Crystal  Functional  Remark  E-modulus [GPa]
non-crystalline ZrO2-Ta2O5 (31.6 mol% Ta2O5, balance ZrO2)  ML-r²SCAN+rVV10  a learned potential made the glass  115
amorphous Ge18Ga14Te68  ML-r²SCAN+rVV10  a learned potential made the glass  23.1
non-crystalline Se71As16S13  ML-r²SCAN+rVV10  a learned potential made the glass  12.1
non-crystalline La2O3-MgO (38.9 mol% La2O3, balance MgO)  ML-r²SCAN+rVV10  a learned potential made the glass  89